Estimates, from a fitted model

Columns: ML-estimated band gap [electron-volts]; ML-estimated formation enthalpy [eV/atom]; ML-estimated average volume per atom [Å³ per atom]; ML-estimated melting point [K]; ML-estimated bulk modulus [GPa]
Ga1.99Sn0.01O3 is 4.94, -2.3, 10.43, 2000, 190
Na2Ca2WS6 is 2.48, -1.5, 24.3, 1100, 29
RuSe1.25S0.75 is 1.07, -0.61, 16.29, 1700, 160
La2Te2O (P4/nmm) is 1.69, -2.5, 28.2, 1800, 51
KBaF3 is 10.03, -3.7, 20.4, 1300, 40
Sr3.95Pr0.05OCl6 is 6.51, -3.0, 25.5, 1200, 40
FeIn1.95Ni0.05Se4 is 1.13, -0.56, 26.0, 1200, 36
La2OS2 is 3.09, -3.0, 22.3, 2000, 80
TlLaSeS is 2.09, -1.7, 29.8, 1400, 38
MgLa3Cr3Mn8O11 is 1.27, -2.2, 12.97, 1800, 110
BaAg0.8Li0.2Sb is 0.58, -0.9, 31.3, 1300, 39
AgCo2Br5 is 2.74, -0.66, 25.8, 670, 18
BClO is 7.81, -1.9, 18.66, 380, 10
K2Zn3(SnTe4)2 is 1.10, -0.57, 33.4, 910, 19
Cu6Cd6Ge17B8O58 (P-4) is 3.36, -1.9, 11.45, 1400, 110
La0.75Pr0.25N is 1.28, -1.6, 18.15, 2200, 120